Machine-learning estimates, not calculations

{"formula": "Ti(0001) deposited on WSi-terminated W5Si3-structured W5Si3(110)", "xc": "ML-predicted r²SCAN+rVV10", "remark": "this method has passed no lab check, and failed one on pairs that react", "interface separation energy [J/m^2]": 5.01}
{"formula": "CaTi2O4(001) on NiCl2(0001)", "xc": "ML-predicted r²SCAN+rVV10", "remark": "this method failed a lab check: work of separation", "work of separation per unit area [J/m^2]": 0.81}
{"formula": "PrHg(110) on CuGaS2(103)", "xc": "ML-predicted r²SCAN+rVV10", "remark": "this method failed a lab check: work of separation", "work of separation per unit area [J/m^2]": 1.98}
{"formula": "IrO2(100) on Ge2ON2(110)", "xc": "ML-predicted r²SCAN+rVV10", "remark": "this method failed a lab check: work of separation", "work of separation per unit area [J/m^2]": 1.81}
{"formula": "Nb3B2(111) on MoC(10-10)", "xc": "ML-predicted r²SCAN+rVV10", "work of separation per unit area [J/m^2]": 5.11}
{"formula": "PdCoO2(0001) on cubic GeTe(110)", "xc": "ML-predicted r²SCAN+rVV10", "remark": "this method failed a lab check: work of separation", "work of separation per unit area [J/m^2]": 2.97}
{"formula": "WN(0001) on MgAl2O4(111)", "xc": "ML-predicted r²SCAN+rVV10", "remark": "this method failed a lab check: work of separation", "work of separation per unit area [J/m^2]": 3.09}
{"formula": "Zr3AlN(001) on bcc W(110)", "xc": "ML-predicted r²SCAN+rVV10", "work of separation per unit area [J/m^2]": 4.26}